Surrogate-model predictions

Formula	Method	Remark	Work of separation [J/m²]
Pt(001) deposited on Ta-terminated Ta2N(0001)	ML-r2SCAN+rVV10	this method has passed no lab check, and failed one on pairs that react	7.04
R-3m Sb(0001) on a Fd-3m Pd13Te3(111) substrate	ML-r2SCAN+rVV10	-	1.94
Pm-3m FeNi3(110) on Pnma Ni2Si(100)	ML-r2SCAN+rVV10	-	4.72
Pm-3m HoMg(100) on a P4_2/mnm V8N(110) substrate	ML-r2SCAN+rVV10	-	3.23
I4/mmm ZrAl3(001) on a Pm-3m YbIn(110) substrate	ML-r2SCAN+rVV10	-	2.12
P4/nmm TaMoN(001) on an I4/m Ba2CaWO6(001) substrate	ML-r2SCAN+rVV10	this method failed a lab check: work of separation	1.97
P-6m2 MoP(10-10) on I-42d CuGaS2(101)	ML-r2SCAN+rVV10	this method failed a lab check: work of separation	0.95
Im-3m Li(111) on a P2/c LuTaO4(010) substrate	ML-r2SCAN+rVV10	this method failed a lab check: work of separation	0.97
P6_3/mmc RhTe(10-10) on a Pnma SrY2O4(100) substrate	ML-r2SCAN+rVV10	this method failed a lab check: work of separation	0.46
P63/mmc Mg(0001) on P63/mmc LaSeF(0001)	ML-r2SCAN+rVV10	this method failed a lab check: work of separation	0.55
R-3c Al2O3(0001) on a P6_3/mmc Zr2N2S(0001) substrate	ML-r2SCAN+rVV10	-	1.28
R-3m KNdTe2(10-14) on a Pnnm RuSb2(110) substrate	ML-r2SCAN+rVV10	-	0.52
I4/mmm HfH2(112) on a Pm-3n V3Sb(100) substrate	ML-r2SCAN+rVV10	-	3.53
P6_3/mmc Co(10-10) on a P-3m1 CaO2H2(0001) substrate	ML-r2SCAN+rVV10	this method failed a lab check: work of separation	0.4
Pm-3m NdHg(100) on a F-43m GaSb(100) substrate	ML-r2SCAN+rVV10	this method failed a lab check: work of separation	2.54
P4_132 Ta3Al2C(110) on a Pa-3 MgTe2(110) substrate	ML-r2SCAN+rVV10	this method failed a lab check: work of separation	2.35
La(111) deposited on Nb-terminated NbB2(0001)	ML-r2SCAN+rVV10	this method has passed no lab check, and failed one on pairs that react	3.07
Pt3Sn(111) deposited on VN(110)	ML-r2SCAN+rVV10	this method has passed no lab check, and failed one on pairs that react	2.8
Pmmn Cu3Ge(100) on a Pnma BaSi2O5(100) substrate	ML-r2SCAN+rVV10	this method failed a lab check: work of separation	0.31
Aem2 Ta3S2(010) on a P6_3/mmc Cr2AlC(0001) substrate	ML-r2SCAN+rVV10	-	2.18
P2_12_12_1 BaSiO3(001) on a Pnma BaCO3(100) substrate	ML-r2SCAN+rVV10	-	0.66
P63/mmc CuS(0001) on I41/amd HfSiO4(101)	ML-r2SCAN+rVV10	this method failed a lab check: work of separation	0.93
P6_3/mmc Be(10-10) on a P-3m1 NiTe2(0001) substrate	ML-r2SCAN+rVV10	-	0.99
P-6m2 WN(10-10) on a Pm-3m TiRu(100) substrate	ML-r2SCAN+rVV10	-	4.32
TiN(001) deposited on CdF2(111)	ML-r2SCAN+rVV10	this method failed a lab check: a work of adhesion's change between two substrates	1.13
F-43m HfPdSn(110) on R-3m RbSmO2(10-14)	ML-r2SCAN+rVV10	-	1.28
P4_2/mnm TiO2(101) on a P4_2/mnm MgH2(101) substrate	ML-r2SCAN+rVV10	-	2.2
P4/mmm NbIr(110) on a P-62m TaN(11-20) substrate	ML-r2SCAN+rVV10	-	3.88
P-31m InSiTe3(0001) on a R-3m Sb2Te3(0001) substrate	ML-r2SCAN+rVV10	-	0.35
I4/m Hf5Te4(110) on R3c BiFeO3(11-20)	ML-r2SCAN+rVV10	this method failed a lab check: work of separation	1.73
P63/mmc Hf(0001) on R-3m RbLaO2(10-14)	ML-r2SCAN+rVV10	this method failed a lab check: work of separation	1.16
Os(0001) on PtSi(210) (MnP structure)	ML-r2SCAN+rVV10	this method has passed no lab check, and failed one on pairs that react	3.67